According to ML-r2SCAN shifted to the HSE06 gap, CaAuO2 [P-1] has an ideal solar conversion efficiency of a 0.5 micron thick PV cell without phonon-assisted absorption of 4.7 %.

According to ML-r2SCAN+U, La3Ti4O12 [Amm2] has an interband part of Im ε(ω) at a photon energy of 0.5 eV of 1.03.

At the ML-r2SCAN+rVV10 level, Cs2AcBiS4 [P2/m] shows a mdh* of 2.03 mₑ.

According to ML-r2SCAN+U shifted to the HSE06 gap, Y2CoSiO6 [P21/c] has a threshold energy for direct absorption of 1 per micrometer of 4.83 eV.

At the ML-HSE06 level, K6PtGe2Se8 [P-1] shows a predicted smallest direct gap of 2.60 eV.

According to ML-r2SCAN, Sc3Mn7Cu2 [R-3m] has a spin polarization of the density of states at the Fermi level of -5 %.

At the ML-r2SCAN+U level, Cs2ReNiF6 [C2/m] shows a Weiss temperature of -45 K.

At the ML-r2SCAN level, NiZn4O5 [P3m1] (temp. 300 K) shows a frequency ω at which the normalized cumulative κL reaches 90% of 168 cm-1.